Task: estimate the ML-HSE result for Nb<sub>Sb</sub> in Nb<sub>2</sub>SbRhO<sub>8</sub> (Pbcn) (remark: further charges may be stable).
Answer: (+/0) defect level above the top of the valence band 1.81 eV

Task: estimate the ML-HSE result for Hf<sub>i</sub> in PdHf<sub>2</sub>S<sub>4</sub> (C2/m) (remark: further charges may be stable).
Answer: (+/0) defect level above the top of the valence band 1.17 eV

Task: estimate the ML-DD-RSH-CAM result for V<sub>O</sub> in K<sub>2</sub>BaO<sub>2</sub> (R-3m) (remark: further charges may be stable).
Answer: (+/0) defect level above the top of the valence band 4.42 eV

Q: What does ML-r2SCAN with HSE06 band edges give for Sn<sub>In</sub> in SrIn<sub>2</sub>O<sub>4</sub> (Pnma) (remark: further charges may be stable)?
A: The (+/0) defect level above the top of the valence band is 3.45 eV.

Task: estimate the ML-r2SCAN with HSE06 band edges result for V<sub>At</sub> in GdAt<sub>3</sub> (R-3) (remark: further charges may be stable).
Answer: (+/0) defect level above the top of the valence band 2.08 eV

Task: estimate the ML-r2SCAN+rVV10 with HSE06 band edges result for In on Cd's site in AgCd2InSe4 (P-1) (remark: further charges may be stable).
Answer: (+/0) defect level above the top of the valence band 1.12 eV

Task: estimate the ML-HSE result for C vacancy in C9H11Cl2NO2 (C2/m) (remark: further charges may be stable).
Answer: (+/0) defect level above the top of the valence band 0.23 eV

Task: estimate the ML-r2SCAN with HSE06 band edges result for Mo on As's site in Ca3YAs3 (P213) (remark: further charges may be stable).
Answer: (+/0) defect level above the top of the valence band 0.38 eV